Estimates, from a fitted model

Columns: ML-estimated bandgap [eV]; ML-estimated bulk modulus [GPa]; ML-estimated Debye θ [kelvin]
NiAlB14 = 1.56 202 1100
Mo0.2W0.8S2 = 2.08 57 270
B2PbO4 = 4.44 62 370
Ta1.9Sb0.1O5 = 4.07 184 360
Ce5Cu4As4O4Br2 = 0.92 78 250
Bi3SeI = 0.20 34.2 130
Bi1.15Sb0.85Se2.73S0.27 = 0.84 36.1 170
Pb0.81Ge0.19Se = 0.29 47.2 170
C2/c Ga2K2Se5 = 2.19 20.8 180
Ama2 EuPdPbS4 = 1.08 51 200
Pnn2 Zn10Si3H4O18 = 4.67 87 400
CeBe3P3 = 0.44 90 490
Ba0.4Mg0.3Zn0.045Sr0.255MoO4 = 4.02 61 330
P1.32Sb0.68YO4Cl = 3.68 40.4 310
Ba2SrMoO6 = 2.84 106 320
Rb2MnCl5.4F0.6 = 1.93 13.8 170
Tb4Ga0.8In0.2SbS9 = 2.18 66 280
SrPtO3 = 1.76 152 360
Cmc2_1 InSeBO2 = 2.70 37.3 220
R3m Ge0.79Sn0.21Te = 0.54 33.9 190
Cd2Ga2S5 = 2.95 53 250
Ga1.75Sb0.25Se0.3 = 0.82 51 230
Bi0.06Sb0.94SeI = 1.56 21.3 140
Ti0.7Zr0.3O2 = 3.46 173 620
Cs2AgVO4 = 2.86 34.1 190
K4TeAs4O15 = 3.94 44.4 330
Na6Ni2O5 = 1.41 51 380
ReSO0.08Se0.92 = 1.20 98 290
Ba2.1Sn0.9O4 = 3.82 114 370
K2V4O11 = 1.93 44.5 360
BaY2Mg0.05Ni0.95O5 = 2.32 131 390
CsTi0.7W1.3O6 = 3.28 74 320